Task: estimate the ML-DFT (r2SCAN) result for CuHf<sub>6</sub>N<sub>4</sub> (copper hafnium nitride) (space group R-3m, #166).
Answer: largest atomic moment 0.078 μB